| Formula | Symmetry | Case | Method | Remark | Result |
|---|---|---|---|---|---|
| LiBa<sub>2</sub>GeFeC<sub>3</sub> | Cc | (11-1)-oriented surface | ML-r2SCAN | - | γ<sub>surf</sub> 0.64 J/m² |
| Mg<sub>7</sub>Cu<sub>9</sub>O<sub>16</sub> | P-1 | - | ML-HSE06 | - | ΔE<sub>f</sub> -1.60 eV/atom |
| Sr3Lu2O6 | C2/m | (10-1) surface, from the bulk band edges | ML-r2SCAN | - | valence band maximum below the vacuum level 4.35 eV |
| stack with a mixed oxide of strontium (75%) and tungsten (25%) between amorphous SiO<sub>2</sub> and amorphous HfO<sub>2</sub> | - | - | ML-r2SCAN | a learned potential made the glass; this method failed a lab check; the HfO2 is largely crystalline | ΔVt -0.915 V |
| amorphous SiO2/HfO2 with an oxide layer of 50% Bi and 50% P | - | - | ML-r2SCAN | a learned potential made the glass; this method failed a lab check; the HfO2 is largely crystalline | ΔVt -0.684 V |
| film of Pbam Ti<sub>9</sub>Se<sub>2</sub>(010) on I4/mmm Ca<sub>4</sub>As<sub>2</sub>O(101) | - | - | ML-r2SCAN+rVV10 | this method failed a lab check | work of separation per unit area 1.30 J/m² |
| HoRh<sub>3</sub>O<sub>6</sub> | C2/m | (401)-oriented surface | ML-r2SCAN | - | γ<sub>surf</sub> 1.55 J/m² |
| Pm-3m HoRh(110) on C2/c Nb2O5(100) | - | - | ML-r2SCAN+rVV10 with HSE06 band edges | this method failed a lab check; 4f levels left out | E<sub>c</sub> − E<sub>F</sub> at the interface 0.26 eV |
| Sr<sub>2</sub>CaW<sub>2</sub>Se<sub>3</sub>O<sub>6</sub> | R-3c | - | ML-r2SCAN | without LO-TO splitting | maximum zone-center phonon frequency (no LO-TO splitting) 943 cm⁻¹ |
| SrHg<sub>4</sub>F<sub>10</sub> | I4/m | (001)-oriented surface, from the bulk band edges | ML-r2SCAN | - | valence band maximum below the vacuum level 7.94 eV |
| La3CSe2 | Fddd | (010) surface | ML-r2SCAN | - | γ<sub>surf</sub> 0.55 J/m² |
| amorphous As14Te86 | - | - | ML-r2SCAN+D3 | a learned potential made the glass | form. energy 0.12 eV/atom |
| Ba<sub>2</sub>Gd<sub>14</sub>Al<sub>4</sub>O<sub>5</sub>S<sub>2</sub> | I4/mmm | - | ML-r2SCAN+rVV10 | - | compression modulus 67 GPa |
| Si<sub>0.74</sub>Al<sub>0.14</sub>B<sub>0.12</sub>O<sub>x</sub> glass | - | - | ML-r2SCAN with HSE06's shift | a learned potential made the glass; this method failed a lab check | predicted E<sub>Tauc</sub> 7.41 eV |
| Y<sub>3</sub>ScO<sub>6</sub> | Ia-3 | N<sub>O</sub> | an ML model of the study of a defect (r2SCAN, against HSE06's band edges) | further charges may be stable | formation energy of the defect with the Fermi level at mid-gap, under growth conditions that favour it 1.90 eV |
| Ni<sub>6</sub>Zn<sub>5</sub>Ge | Immm | single Ni ↔ Zn site swap, charge: 0 | ML-r2SCAN | - | energy cost of swapping two nearby atoms 0.38 eV |